Estimates for ideal, clean interfaces

Crystal	Theory	Remark	Result
tetragonal TaO<sub>2</sub>(100) on rhombohedral Y<sub>2</sub>C(10-14)	ML-r2SCAN+rVV10	-	work of separation (WoS) 1.73 J m-2
cubic RbCaF<sub>3</sub>(110) on orthorhombic YF<sub>3</sub>(010)	ML-r2SCAN+rVV10	-	work of separation (WoS) 1.05 J m-2
antiperovskite Ti<sub>3</sub>InN(100) on hexagonal Mg(0001)	ML-r2SCAN+rVV10	-	work of separation (WoS) 2.03 J m-2
Ag(111) on CoSi(001) (FeSi structure)	ML-r2SCAN+rVV10	this method has passed no lab check, and failed one on pairs that react	interfacial cleavage energy 2.2 J m-2
cubic VH<sub>2</sub>(110) on CrB-type TaB(010)	ML-r2SCAN+rVV10	-	work of separation (WoS) 3.93 J m-2
orthorhombic Ti<sub>3</sub>B<sub>4</sub>(001) on hexagonal GaN(10-10)	ML-r2SCAN+rVV10	this method failed a lab check: work of separation	work of separation (WoS) 2.56 J m-2
cubic Ge(110) on hexagonal TlInS<sub>2</sub>(0001)	ML-r2SCAN+rVV10	-	work of separation (WoS) 0.69 J m-2
C15 NdMg<sub>2</sub>(110) on orthorhombic Pt<sub>2</sub>Ge<sub>3</sub>(100)	ML-r2SCAN+rVV10	-	work of separation (WoS) 2.99 J m-2
hexagonal Tc(10-10) on rock-salt LiI(110)	ML-r2SCAN+rVV10	this method failed a lab check: work of separation	work of separation (WoS) 0.77 J m-2
Im-3m K(110) on P-4m2 Si3Ge(110) [diamond structure (100)]	ML-r2SCAN+rVV10	this method failed a lab check: work of separation	work of separation (WoS) 1.54 J m-2
hexagonal Pt<sub>2</sub>Si<sub>3</sub>(0001) on fcc Al(100)	ML-r2SCAN+rVV10	-	work of separation (WoS) 2.73 J m-2
bcc Cs(100) on CrB-type NiB(110)	ML-r2SCAN+rVV10	-	work of separation (WoS) 0.99 J m-2
monoclinic Co<sub>2</sub>Al<sub>9</sub>(001) on tetragonal RbN<sub>3</sub>(001)	ML-r2SCAN+rVV10	this method failed a lab check: work of separation	work of separation (WoS) 0.92 J m-2
β-PbF<sub>2</sub>(110) on ferroelectric orthorhombic HfO<sub>2</sub>(110)	ML-r2SCAN+rVV10	-	work of separation (WoS) 1.49 J m-2
tetragonal BaNb<sub>4</sub>O<sub>6</sub>(001) on tetragonal BaTe<sub>3</sub>(001)	ML-r2SCAN+rVV10	this method failed a lab check: work of separation	work of separation (WoS) 0.72 J m-2
AlB2-type YSi<sub>2</sub>(11-20) on orthorhombic NiGe(001)	ML-r2SCAN+rVV10	-	work of separation (WoS) 1.8 J m-2
tetragonal FePt(001) on hexagonal MoN(10-10)	ML-r2SCAN+rVV10	-	work of separation (WoS) 4.09 J m-2
orthorhombic PtSi(100) on α-MoGe<sub>2</sub>(001)	ML-r2SCAN+rVV10	-	work of separation (WoS) 3.24 J m-2
P-6m2 NbN(10-10) on Pa-3 PdAs2(110)	ML-r2SCAN+rVV10	-	work of separation (WoS) 1.09 J m-2
Pa-3 PdAs2(111) on F-43m CdSe(111)A	ML-r2SCAN+rVV10	this method failed a lab check: work of separation	work of separation (WoS) 1.06 J m-2
cubic NbC(100) on hexagonal GaS(0001)	ML-r2SCAN+rVV10	this method failed a lab check: work of separation	work of separation (WoS) 0.61 J m-2
orthorhombic Pt<sub>2</sub>Ge<sub>3</sub>(100) on cubic LaS(100)	ML-r2SCAN+rVV10	-	work of separation (WoS) 1.95 J m-2
cubic GaAs(111)B on rhombohedral NaLuS<sub>2</sub>(0001)	ML-r2SCAN+rVV10	-	work of separation (WoS) 0.85 J m-2
bcc Cr(100) on D022 NbGa<sub>3</sub>(001)	ML-r2SCAN+rVV10	-	work of separation (WoS) 2.96 J m-2
P4/mmm FePt(001) on Fd-3m ZnAl2S4(100)	ML-r2SCAN+rVV10	this method failed a lab check: work of separation	work of separation (WoS) 2.4 J m-2
tetragonal MoO<sub>2</sub>(101) on orthorhombic LaInO<sub>3</sub>(110)	ML-r2SCAN+rVV10	this method failed a lab check: work of separation	work of separation (WoS) 2.16 J m-2
I4/mmm Pt2Si(112) on P4/mmm NbIr(110)	ML-r2SCAN+rVV10	-	work of separation (WoS) 4.15 J m-2
tetragonal V<sub>5</sub>Si<sub>3</sub>(100) on tetragonal TiH<sub>2</sub>(112)	ML-r2SCAN+rVV10	-	work of separation (WoS) 3.14 J m-2
Pnma Ru4Si3(010) on Pnnm Pd2B(101)	ML-r2SCAN+rVV10	-	work of separation (WoS) 3.67 J m-2
hexagonal Zr<sub>5</sub>Al<sub>3</sub>C(10-10) on hexagonal LaCu<sub>2</sub>(10-11)	ML-r2SCAN+rVV10	-	work of separation (WoS) 2.47 J m-2
fcc Pd(110) on monoclinic Cu<sub>2</sub>SnS<sub>3</sub>(010)	ML-r2SCAN+rVV10	this method failed a lab check: work of separation	work of separation (WoS) 2.57 J m-2
delafossite PtCoO<sub>2</sub>(01-12) on cubic HoTl(110)	ML-r2SCAN+rVV10	-	work of separation (WoS) 3.14 J m-2